Predictions of a model fitted to DFT for possibly hypothetical materials

Calculations on an AgAl/a-Al2O3 gate stack with ML-DFT-r2SCAN (remark: a learned potential made the glass) yield an unrelaxed work of separation of 1.29 J/m2. Calculations on a Sb3Hf/a-Al2O3 gate stack, interfacial oxygen 7 nm⁻² with ML-DFT-r2SCAN (remark: a learned potential made the glass) yield an unrelaxed work of separation of 2.57 J/m2. Calculations on a MnNi/a-HfO2 gate stack, interfacial oxygen 7 nm⁻² with ML-DFT-r2SCAN (remark: a learned potential made the glass) yield an unrelaxed work of separation of 2.81 J/m2. Calculations on a MnSn/a-Al2O3 gate stack with ML-DFT-r2SCAN (remark: a learned potential made the glass) yield an unrelaxed work of separation of 0.30 J/m2. Calculations on a V3Pd/a-Al2O3 gate stack with ML-DFT-r2SCAN (remark: a learned potential made the glass) yield an unrelaxed work of separation of 2.11 J/m2. With ML-DFT-r2SCAN, we obtain for crystalline Re3Zn on amorphous ZrO2 (remark: a learned potential made the glass) an unrelaxed work of separation of 2.01 J/m2. With ML-DFT-r2SCAN, we obtain for crystalline RuV on amorphous Al2O3 (remark: a learned potential made the glass) an unrelaxed work of separation of 2.77 J/m2. Calculations on a largely disordered Hf3Ni/a-Al2O3 gate stack, interfacial oxygen 2 nm⁻² with ML-DFT-r2SCAN (remark: a learned potential made the glass) yield an unrelaxed work of separation of 3.78 J/m2.